Surrogate-model predictions

ML-estimated r2SCAN+rVV10 run on Pa-3 PdAs2 (100)/Imma NiFe2O4 (100) [spinel (110)] (remark: this method failed a lab check: work of separation) finished: work of separation per unit area = 1.21 J/m^2
ML-estimated r2SCAN+rVV10 run on R-3m RbErS2 (0001)/Fdd2 Au2O3 (010) finished: work of separation per unit area = 0.72 J/m^2
ML-estimated r2SCAN+rVV10 run on Mo (110)/C (110) (diamond structure) interface (remark: this method failed its lab check) finished: interface separation energy = 5.64 J/m^2
ML-estimated r2SCAN+rVV10 run on P-3m1 CaMg2Bi2(0001) on R-3m RbSmS2(0001) finished: work of separation per unit area = 0.22 J/m^2
ML-estimated r2SCAN+rVV10 run on P6/mmm MgB2 (10-11)/F-43m GaSb (111)A (remark: this method failed a lab check: work of separation) finished: work of separation per unit area = 1.3 J/m^2
ML-estimated r2SCAN+rVV10 run on P6_3/mmc CuS (0001)/Pnnm OsP2 (010) (remark: this method failed a lab check: work of separation) finished: work of separation per unit area = 1.26 J/m^2
ML-estimated r2SCAN+rVV10 run on Pm-3m ThRh3 (100)/Pm-3m Pd3Sn (110) finished: work of separation per unit area = 3.81 J/m^2
ML-estimated r2SCAN+rVV10 run on Fm-3m Ca(100) on Pm-3m ScPt(111) finished: work of separation per unit area = 2.4 J/m^2
ML-estimated r2SCAN+rVV10 run on I4/mmm BaO2 (001)/I-42d CuGaSe2 (110) finished: work of separation per unit area = 0.51 J/m^2
ML-estimated r2SCAN+rVV10 run on Pm-3n Mo3Ge (100)/Im-3m Mo (110) finished: work of separation per unit area = 4.81 J/m^2
ML-estimated r2SCAN+rVV10 run on I-4 Zr3Te (100)/Pm-3m PrMg (110) finished: work of separation per unit area = 1.97 J/m^2
ML-estimated r2SCAN+rVV10 run on Fm-3m ZrB12 (110)/F-43m CdTe (110) (remark: this method failed a lab check: work of separation) finished: work of separation per unit area = 1.14 J/m^2
ML-estimated r2SCAN+rVV10 run on P4/mmm TaRu (101)/Pm-3m Mg3NF3 (100) (remark: this method failed a lab check: work of separation) finished: work of separation per unit area = 2.24 J/m^2
ML-estimated r2SCAN+rVV10 run on Rh (001)/V-terminated V3Si (111) (A15 type) interface (remark: this method has passed no lab check, and failed one on pairs that react) finished: interface separation energy = 5.75 J/m^2
ML-estimated r2SCAN+rVV10 run on P63/mmc Nb2AlC(10-10) on P-6m2 LiPd(10-10) finished: work of separation per unit area = 2.56 J/m^2
ML-estimated r2SCAN+rVV10 run on P6_3/mmc Re (0001)/Pm-3m FeNi3 (111) finished: work of separation per unit area = 4.89 J/m^2
ML-estimated r2SCAN+rVV10 run on Fm-3m HfN (100)/Pmn2_1 Cu2HgSiSe4 (010) (remark: this method failed a lab check: work of separation) finished: work of separation per unit area = 1.27 J/m^2
ML-estimated r2SCAN+rVV10 run on P6_3/mmc Hf (10-11)/P6_3/mmc Dy (10-11) finished: work of separation per unit area = 2.7 J/m^2
ML-estimated r2SCAN+rVV10 run on P6_3/mcm Zr5Ge3 (10-10)/F-43m AlAs (110) (remark: this method failed a lab check: work of separation) finished: work of separation per unit area = 2.39 J/m^2
ML-estimated r2SCAN+rVV10 run on Sb (0001)/PtSi (011) (MnP type) interface (remark: this method has passed no lab check, and failed one on pairs that react) finished: interface separation energy = 0.88 J/m^2
ML-estimated r2SCAN+rVV10 run on P4/mmm MnAl (001)/I4_1/amd Zr9S2 (001) finished: work of separation per unit area = 3.68 J/m^2
ML-estimated r2SCAN+rVV10 run on Immm Na2PtO2 (001)/Pnma Bi2S3 (100) finished: work of separation per unit area = 0.43 J/m^2
ML-estimated r2SCAN+rVV10 run on P6/mmm NdGa2 (10-11)/I4/mcm CuAl2 (101) finished: work of separation per unit area = 2.18 J/m^2
ML-estimated r2SCAN+rVV10 run on P4_132 Ta3Al2C (110)/Fm-3m K2Te (110) (remark: this method failed a lab check: work of separation) finished: work of separation per unit area = 0.99 J/m^2
ML-estimated r2SCAN+rVV10 run on P63/mmc Cd(10-11) on I4/mmm MoSi2(001) finished: work of separation per unit area = 1.53 J/m^2
ML-estimated r2SCAN+rVV10 run on P6/mmm MgB2 (10-11)/Pm-3m NdCd (111) finished: work of separation per unit area = 2.16 J/m^2
ML-estimated r2SCAN+rVV10 run on C2/m MnPS3 (001)/F-43m InP (110) finished: work of separation per unit area = 0.24 J/m^2
ML-estimated r2SCAN+rVV10 run on Fm-3m Pb (111)/Im-3m Na (111) finished: work of separation per unit area = 0.78 J/m^2
ML-estimated r2SCAN+rVV10 run on Fm-3m Al (111)/I-42d CuGaTe2 (110) (remark: this method failed a lab check: work of separation) finished: work of separation per unit area = 0.77 J/m^2
ML-estimated r2SCAN+rVV10 run on Fdd2 PtF4 (110)/Pbam Ca2SnO4 (010) finished: work of separation per unit area = 2.39 J/m^2
ML-estimated r2SCAN+rVV10 run on Fddd RuAl2 (101)/I4/mmm Ba4As2O (001) finished: work of separation per unit area = 1.02 J/m^2
ML-estimated r2SCAN+rVV10 run on Fm-3m Pd (111)/Fm-3m Xe (100) (remark: this method failed a lab check: work of separation) finished: work of separation per unit area = 0.29 J/m^2